Estimates, from a fitted model

For each compound: ML-estimated band gap [electron volts]; ML-estimated thermal conductivity k [W/m·K]; ML-estimated static dielectric constant
AgSb(PSe3)2 = 1.67 1.20 18.9
Al0.06In0.94P = 1.51 17.7 12.4
LaScSeSO = 2.35 2.52 20.7
Ba1.9Sr0.1CdTe3 = 2.05 0.71 13.4
FeTe0.91S0.09 = 0.52 2.38 19.0
TiCo0.63Ni0.37O3 = 2.23 3.31 19.8
InSn0.08As0.92 = 0.47 6.0 16.3
MoS1.77Se0.23 = 1.81 35.3 12.7